Approximate values from a learned model for materials that may not exist.

LaLi6As3 in #186, substitutional Tm impurity at the Li site (Tm_Li), growth conditions giving the lowest defect formation energy by ML-r2SCAN with HSE06 band edges (remark: further charges may be stable) → formation energy with the Fermi level at midgap 0.50 eV
NbTaO4 in #12, Br at an interstitial site (Br_i) by an ML model of the study of a defect (r2SCAN, against HSE06's band edges) (remark: further charges may be stable) → formation energy of the defect with the Fermi level at mid-gap, under growth conditions that favour it 1.75 eV
BaMn3S4 in Pbcm, S vacancy, in the growth that favours it most by ML-r2SCAN with HSE06 band edges (remark: further charges may be stable) → formation energy with the Fermi level at midgap 1.69 eV
CrAs10 in P-1, Cr vacancy, in the growth that favours it most by ML-r2SCAN+rVV10 with HSE06 band edges (remark: further charges may be stable) → formation energy with the Fermi level at midgap 1.34 eV
BeCd4Se5 in #82, substitutional Al impurity at the Be site (Al_Be), growth conditions giving the lowest defect formation energy by ML-r2SCAN+rVV10 with HSE06 band edges (remark: further charges may be stable) → formation energy with the Fermi level at midgap -0.70 eV
Nb3SiAg3Se6S2 in #35, missing Se atom (V_Se), growth conditions giving the lowest defect formation energy by ML-r2SCAN with HSE06 band edges (remark: further charges may be stable) → formation energy with the Fermi level at midgap 1.90 eV
aluminium orthoborate in #62, substitutional Co impurity at the Al site (Co_Al) by an ML model of the study of a defect (r2SCAN, against HSE06's band edges) (remark: further charges may be stable) → formation energy of the defect with the Fermi level at mid-gap, under growth conditions that favour it 0.38 eV
Ge2SiO6 in C2/c, interstitial H, in the growth that favours it most by ML-r2SCAN with HSE06 band edges (remark: further charges may be stable) → formation energy with the Fermi level at midgap 0.53 eV
AuZnBeRbS in #11, Rb-on-Zn antisite (Rb_Zn), growth conditions giving the lowest defect formation energy by ML-r2SCAN+rVV10 with HSE06 band edges (remark: further charges may be stable) → formation energy with the Fermi level at midgap 2.42 eV
ZnCu2SiTe3S in #8, substitutional Ni impurity at the Si site (Ni_Si) by an ML model of the study of a defect (r2SCAN, against HSE06's band edges) (remark: further charges may be stable) → formation energy of the defect with the Fermi level at mid-gap, under growth conditions that favour it 1.18 eV
ZnHoCsTe3 in #63, H at an interstitial site (H_i), growth conditions giving the lowest defect formation energy by ML-r2SCAN+rVV10 with HSE06 band edges (remark: further charges may be stable) → formation energy with the Fermi level at midgap 1.87 eV
Ca3Ge2As4 in #15, substitutional P impurity at the As site (P_As), growth conditions giving the lowest defect formation energy by ML-r2SCAN+rVV10 with HSE06 band edges (remark: further charges may be stable) → formation energy with the Fermi level at midgap -0.01 eV
Rh4BaSe8 in #12, missing Se atom (V_Se), growth conditions giving the lowest defect formation energy by ML-r2SCAN with HSE06 band edges (remark: further charges may be stable) → formation energy with the Fermi level at midgap 1.60 eV
Na5Mg6Zn4Al5S20 in Cm, S vacancy, in the growth that favours it most by ML-r2SCAN with HSE06 band edges (remark: further charges may be stable) → formation energy with the Fermi level at midgap 1.57 eV
Sn2GeS6 in P21/c, Bi on S's site, in the growth that favours it most by ML-r2SCAN with HSE06 band edges (remark: further charges may be stable) → formation energy with the Fermi level at midgap 1.53 eV
AlIn3P4 in #121, Al-on-In antisite (Al_In), growth conditions giving the lowest defect formation energy by ML-r2SCAN+rVV10 with HSE06 band edges (remark: further charges may be stable) → formation energy with the Fermi level at midgap 0.03 eV
SmYSn3O9 in P21/c, Zr on Sm's site, in the growth that favours it most by ML-r2SCAN with HSE06 band edges (remark: further charges may be stable) → formation energy with the Fermi level at midgap -0.31 eV
HoLi3N2 in #164, interstitial Ho (Ho_i), growth conditions giving the lowest defect formation energy by ML-r2SCAN with HSE06 band edges (remark: further charges may be stable) → formation energy with the Fermi level at midgap 4.91 eV
AlGaSbAs in #160, F at an interstitial site (F_i) by an ML model of the study of a defect (r2SCAN, against HSE06's band edges) (remark: further charges may be stable) → formation energy of the defect with the Fermi level at mid-gap, under growth conditions that favour it 1.79 eV
delta-strontium metasilicate, H at an interstitial site (H_i), growth conditions giving the lowest defect formation energy by ML-r2SCAN with HSE06 band edges (remark: further charges may be stable) → formation energy with the Fermi level at midgap 1.17 eV
Bi4Mg5Ba in #164, substitutional Sn impurity at the Bi site (Sn_Bi), growth conditions giving the lowest defect formation energy by ML-r2SCAN+rVV10 with HSE06 band edges (remark: further charges may be stable) → formation energy with the Fermi level at midgap 0.32 eV
CdMg2SeS2 in #36, Eu at an interstitial site (Eu_i) by an ML model of the study of a defect (r2SCAN+rVV10, against HSE06's band edges) (remark: further charges may be stable) → formation energy of the defect with the Fermi level at mid-gap, under growth conditions that favour it 1.71 eV
Al7GaN8 in #8, substitutional O impurity at the N site (O_N), growth conditions giving the lowest defect formation energy by ML-r2SCAN with HSE06 band edges (remark: further charges may be stable) → formation energy with the Fermi level at midgap 0.61 eV
SrBa3O4 in #65, substitutional Pr impurity at the Sr site (Pr_Sr), growth conditions giving the lowest defect formation energy by ML-r2SCAN with HSE06 band edges (remark: further charges may be stable) → formation energy with the Fermi level at midgap -1.80 eV
CdHg2Te2Se in #36, Ag at an interstitial site (Ag_i) by an ML model of the study of a defect (r2SCAN+rVV10, against HSE06's band edges) (remark: further charges may be stable) → formation energy of the defect with the Fermi level at mid-gap, under growth conditions that favour it 0.30 eV
Al2ScYC2O2 in #166, H at an interstitial site (H_i) by an ML model of the study of a defect (r2SCAN, against HSE06's band edges, with one trapped carrier's self-interaction removed) (remark: further charges may be stable) → formation energy of the defect with the Fermi level at mid-gap, under growth conditions that favour it 0.92 eV
Be4CsP3 in #123, substitutional Ge impurity at the P site (Ge_P), growth conditions giving the lowest defect formation energy by ML-r2SCAN with HSE06 band edges (remark: further charges may be stable) → formation energy with the Fermi level at midgap 0.94 eV
Mg2SeS in #156, substitutional Mn impurity at the Mg site (Mn_Mg), growth conditions giving the lowest defect formation energy by ML-r2SCAN with HSE06 band edges (remark: further charges may be stable) → formation energy with the Fermi level at midgap -0.04 eV
Ga2SrAs2 in #10, substitutional Cr impurity at the As site (Cr_As), growth conditions giving the lowest defect formation energy by ML-r2SCAN with HSE06 band edges (remark: further charges may be stable) → formation energy with the Fermi level at midgap 1.47 eV
anhydrous calcium sulfate in #88, vanadium at an interstitial site by an ML model of the study of a defect (r2SCAN, against HSE06's band edges) (remark: further charges may be stable) → formation energy of the defect with the Fermi level at mid-gap, under growth conditions that favour it 3.13 eV
ZnCd3Te4 in #121, Mg at an interstitial site (Mg_i) by an ML model of the study of a defect (r2SCAN, against HSE06's band edges) (remark: further charges may be stable) → formation energy of the defect with the Fermi level at mid-gap, under growth conditions that favour it 1.07 eV
Nb7LaO12 in #14, H at an interstitial site (H_i), growth conditions giving the lowest defect formation energy by ML-r2SCAN with HSE06 band edges (remark: further charges may be stable) → formation energy with the Fermi level at midgap 0.10 eV